ML-r2SCAN predicts that a-SiO2/(Ac,Nb)Ox/a-HfO2 (Ac:Nb = 50:50 in the interlayer) (remark: a learned potential made the glass; this method failed a lab check; the HfO2 is largely crystalline) has a change in threshold voltage of -0.388 V.
ML-r2SCAN gives glassy Si0.56La0.4Ti0.04O1.8 (remark: a learned potential made the glass) a formation energy per atom of -3.29 eV per atom.
ML-r2SCAN predicts that the (10-12) surface of GdB3O6 (P-6c2) (from the bulk band edges) has an ionisation energy of 7.31 eV.
ML-HSE06+SOC predicts that In0.5625Al0.4375P/Al0.3125Ga0.6875P on GaP(001) (remark: this method failed a lab check) has an Ev(first layer) - Ev(second layer) of 0.15 eV.